Estimates, from a fitted model

It is known that Sr2MgBe3Ge2O10 has an ML-estimated electron effective mass of 0.59 m₀.